These calculated values have been blurred a little, so none is exact.

The approximate r2SCAN meta-GGA functional places the E_b(sol–vac) (attraction positive) for diffusion of Al-site vanadium via Al vacancies in fcc Al at about 0.13 eV.
The value we adopt for the approximate HSE06 hybrid DFT impurity energy in bulk germanium relative to bulk silicon of Bi in place of Ge or Si at the interface of Ge on Si(111) (1.95×10¹⁴ per cm²) is about 0.2 eV.
System: N_O-V_In in InGaZnO₄ (P2/m, ordered alloy); functional: approximate HSE06 hybrid DFT; metastable E_CBM - E(-2/-1): 0.4 eV.
The p-type Schottky barrier for Zr₅Te₄(110) deposited on Mg₃Sb₂(0001) (remark: this method failed a lab check: a barrier's change between two metals on one substrate), according to approximate r²SCAN+rVV10 with HSE06 band edges, is about 0.2 eV.
Approximate r2SCAN meta-GGA | Sr-doped Ru at 400 K | grain boundary segregation energy for the lowest-energy site | -1.98 eV
